Estimates, from a fitted model

For each compound: ML-estimated compression modulus [GPa]; ML-estimated melting temperature [K]; ML-estimated Debye temperature [K]
SrCa3Fe8P8: 78 1591 402
Sr3S4: 49.3 1543 287
Al4Ge2P9HO33: 49.2 1160 532
RhH (No. 186): 214 1230 396
ZrSnO: 112 1775 333
Ti0.99Zr0.01BrN (No. 59): 43.4 1355 299
H4P4NS6Br: 13.2 463 209
VGaO3: 201 2025 552
Sr3CdV2O9: 95 1679 379
Mn0.95Fe0.05O: 148 1923 499
Tm2Pb2O7: 166 1830 367
Ag3Pb: 78 870 164
LaInAu2: 84 1452 160
Zr0.89Sc0.11F3.5: 59 1166 392
Al0.14Ga0.86As: 75 1411 342
B2Hf2O7: 223 1981 584
Sr2CaGe2O7: 86 1772 395
BaCa3In2Se2O13: 100 1617 408
AsNdSe2: 53 1392 229
Si3P4 (No. 176): 64 1417 449
YZn3CuSi: 94 1239 381
Ba0.42Ni4Sb9.89Sn2.11: 79 1032 254
C50O2: 125 1867 970
Dy0.98Ho0.02Mn2: 76 1460 280